Estimates, from a fitted model

ML-estimated static relative permittivity
Sr<sub>4</sub>Ir<sub>6</sub>Cl<sub>6</sub>O<sub>13</sub>: 11.6
BaSb<sub>4</sub>O<sub>6</sub>F<sub>8</sub>: 9.5
Tm(GdO<sub>2</sub>)<sub>3</sub>: 13.8
SrTe0.59Hf0.41O3 [P4mm]: 23.8
Ba<sub>2</sub>CaGe<sub>2</sub>O<sub>7</sub>: 10.3
MgTiNb<sub>2</sub>O<sub>8</sub>: 24.9
Sr<sub>2</sub>AlSbO<sub>6</sub>: 16.3
Cu0.8B0.2Cl: 5.8
Ba<sub>2</sub>NiGe<sub>2</sub>O<sub>7</sub>: 9.0
CaO<sub>2</sub>: 9.7
Sc2CoSnO6: 15.1
CaH<sub>6</sub>SeO<sub>7</sub>: 6.6
Be0.86Mg0.14O: 7.9
SrTiCr<sub>4</sub>GeO<sub>11</sub>: 20.5
CsEuO2: 14.2
BaSiWO<sub>6</sub>: 18.7
Ba<sub>2</sub>YNbLa<sub>0.0009</sub>Ce<sub>0.0171</sub>O<sub>6.04</sub>: 43.0
CaCo<sub>12</sub>O<sub>19</sub>: 16.9
Ce<sub>2</sub>O<sub>2</sub>P<sub>2</sub>: 21.6
CaY<sub>2</sub>O<sub>4</sub> [Pnma]: 18.7
Rb4H4S2W5O23: 10.0
GdHfNbO<sub>6</sub>: 25.4
HoTe<sub>2</sub>Ag: 16.7
BaFeB3O7: 9.0